Wherever a method is named below, the value is a machine-learned estimate of what it would give, not a calculation or measurement. Some random noise has been added.

In the case of Sr at a site normally held by Te and the B adatom on neighbouring sites in ML MoTe$_2$, the binding energy (drop in energy from two distant neutral defects to one neutral pair) from surrogate DFT-HSE06 is -0.03 eV.
If surrogate DFT-HSE06 is used for a P_C-Liᵢ pair in 4H-silicon carbide, the resulting pair binding energy for neutral defects (positive = bound) is 1.2 eV.
We report the surrogate DFT-HSE06 binding energy (positive if they attract) (between neutral defects) for a Na–W defect pair (Na_i–W_Al) in rhombohedral perovskite lanthanum aluminate as 0.3 eV.
For the pairing energy for neutral pair from neutral constituents (positive if bound) for the Ca–Cr complex (Ca$_\text{Zn}$–Cr$_\text{Ga}$) in ZnGaInO$_4$ (P2/m, modeled as an ordered alloy), the surrogate DFT-HSE06 value is about 1.0 eV.
If surrogate DFT-HSE06 is used for a single Nb adatom with one Ta atom adsorbed on the sheet as its nearest neighbour in ML MoSe$_2$, the resulting neutral-pair binding energy is 1.9 eV.
